Estimates for ideal, clean interfaces

crystal; theory; remark; result
zinc-blende BN(111)B grown on CaSb2O6(11-20); estimated r2SCAN+rVV10; -; interface separation energy 2.79 J/m²
Fm-3m ScSe(100) on Cmce Bi2TeO6(010); estimated r2SCAN+rVV10; this method failed a lab check: work of separation; interface separation energy 3.18 J/m²
TiSi(210) grown on NbTe2(20-1); estimated r2SCAN+rVV10; -; interface separation energy 0.8 J/m²
Immm Ti3B4(001) on Cccm SrGa2Te4(010); estimated r2SCAN+rVV10; this method failed a lab check: work of separation; interface separation energy 1.09 J/m²
MnIr(110) grown on V2Se9(110); estimated r2SCAN+rVV10; this method failed a lab check: work of separation; interface separation energy 2.37 J/m²
Be(0001) on Ti-ended CaTiO3(010) (orthorhombic perovskite structure); estimated r2SCAN+rVV10; this method failed a lab check: a work of adhesion's change between two substrates; work of interfacial separation per unit area 1.55 J/m²
Pmmn Cu3Ge(100) on P42/mnm IrO2(100); estimated r2SCAN+rVV10; -; interface separation energy 2.23 J/m²
Ti2O(10-10) grown on Ti5Si4(001); estimated r2SCAN+rVV10; -; interface separation energy 4.42 J/m²